Estimates for ideal, clean interfaces

Within ML-estimated r2SCAN+rVV10, cubic cobalt disilicide (110) on hexagonal cobalt(0001) is found to have a work of separation per unit area of 4.37 J m⁻².
gold(001) on top of boron nitride (0001) (layered boron nitride structure) was studied in ML-estimated r2SCAN+rVV10 (remark: this method failed its lab check), where its interface separation energy equals 0.48 J m⁻².
Within ML-estimated r2SCAN+rVV10, P4/mmm PdHg(110) on P21/c As2S3(010) (remark: this method failed a lab check: work of separation) is found to have a work of separation per unit area of 0.64 J m⁻².
Within ML-estimated r2SCAN+rVV10, rhombohedral Pt$_2$Te$_3$(0001) on hexagonal tungsten diboride (0001) is found to have a work of separation per unit area of 2.06 J m⁻².